Estimated by a model fitted to DFT

| Compound | Space group | System | Method | Result |
|---|---|---|---|---|
| rutile GeO2 | - | extra, interstitial K atom beside interstitial H | ML-predicted HSE06 | pair binding energy for a Fermi level at the conduction band's bottom 0.04 eV |
| 4H-SiC | - | Cl on C's site next to Te on Si's site | ML-HSE06 | binding energy (positive if they attract) (Cl_C(+3) + Te_Si(+2) → Cl_C–Te_Si(+5)) -3.01 eV |
| Hf0.5Zr0.5O2 in hafnia's polar orthorhombic form, with Hf and Zr in alternate (001) planes | - | 1NN complex of an extra K atom between lattice sites with the Al-on-Zr substitution | ML-predicted HSE06 | association energy for Al_Zr(-1) + K_i(-1) → Al_Zr–K_i(-2) 0.36 eV |
| zinc-blende CdTe | - | nearest-neighbor pair of substitutional scandium on the cadmium sublattice and sodium replacing a cadmium atom | ML-HSE06 | neutral binding energy 1.82 eV |
| zinc-blende InP | - | carbon on the phosphorus site next to iron replacing an indium atom | estimated HSE06 | energy lowering upon pairing, C_P(-1) + Fe_In(-1) → C_P–Fe_In(-2) -0.48 eV |
| alpha-Ge | - | one Sb atom in place of a host Ge atom immediately neighbouring Ni at an interstitial site | surrogate HSE06 | energy gain upon Sb_Ge(+1) + Ni_i(0) → Sb_Ge–Ni_i(+1) -0.07 eV |
| bixbyite In2O3 | - | Al_In-Nb_In pair | ML-predicted HSE06 | defect-pair binding energy for Al_In(0) + Nb_In(+2) → Al_In–Nb_In(+2) 0.11 eV |
| beta-Ga2O3 | C2/m | one Zr atom in place of a host Ga atom next to substitutional Re on the Ga site | ML-estimated HSE06 | binding energy of the pair in charge state +4 -1.03 eV |
| wurtzite ZnO | P63mc | C_O substitution next to lanthanum on the zinc site | surrogate HSE06 | pair binding energy for a Fermi level at the valence band's top -1.01 eV |
| quartz (SiO2) | P3221 | Na at an interstitial site paired with a single Ga atom replacing O at nearest-neighbour distance | ML-HSE06 | binding energy (attraction positive) for Ga_O(+2) + Na_i(+1) → Ga_O–Na_i(+3) -0.79 eV |
| diamond cubic Si | Fd-3m | complex of substitutional Ag on the Si sublattice and In at a Si site | estimated HSE06 | binding energy (positive if they attract) (Fermi level at the conduction band's bottom) 0.49 eV |
| polar orthorhombic HfO2 | - | nearest-neighbor pair of a beryllium atom at an interstitial site and a Lu_Hf substitution | ML-estimated HSE06 | binding energy (positive if they attract) (Fermi level at the conduction band's bottom) 0.02 eV |